At the ML-r²SCAN+rVV10 with HSE06 band edges level, AlInP2 (112) (P-4m2) [zincblende (110)] grown on MgS (100) (Fm-3m) shows a conduction-band edge of AlInP2 above that of MgS of -0.38 eV.

At the ML-r²SCAN+rVV10 with HSE06 band edges level, GdTaO4 (001) (P2/c) grown on IrF3 (10-14) (R-3c) (remark: 4f levels left out) shows a conduction-band edge of GdTaO4 above that of IrF3 of 0.58 eV.

According to ML-r²SCAN+rVV10 with HSE06 band edges, SiO2 (101) (I-42d) grown on Si3N4 (11-20) (P6_3/m) has a conduction-band edge of SiO2 above that of Si3N4 of -0.30 eV.

According to ML-r²SCAN+rVV10 with HSE06 band edges, R-3m KErTe2(10-14) on P31c Si3N4(10-10) (remark: 4f levels left out) has a conduction-band edge of KErTe2 above that of Si3N4 of -2.81 eV.